# Machine-learning estimates for real and hypothetical materials (not calculations)

ML-r2SCAN+rVV10 run on AgBSiSe₄(101) slab (space group I-4) finished: isotropic part of the surface stress tensor (positive for tension) = -0.01 N/m
ML-r2SCAN+rVV10 run on RbBiCl₄ (space group P2/c) finished: width of the largest phonon bandgap = 15 cm⁻¹